| Compound | Method | Ev(film) - Ev(substrate) [eV] |
|---|---|---|
| KCl (100) covered by tetragonal GeO2 (100) | ML-r2SCAN+rVV10 with HSE06 band edges | -1.45 |